Formula  Space group  Method  589 nm birefringence
BAsO<sub>3</sub>  #2  ML-r2SCAN+rVV10 shifted to the HSE06 gap  0.151
K<sub>2</sub>U<sub>3</sub>HfO<sub>12</sub>  #166  ML-r2SCAN shifted to the HSE06 gap  0.0154
Y<sub>3</sub>MoO<sub>6</sub>(BO<sub>3</sub>)  #173  ML-r2SCAN shifted to the HSE06 gap  0.044
LiYHgTe3  Cmcm  ML-r2SCAN+rVV10 shifted to the HSE06 gap  0.35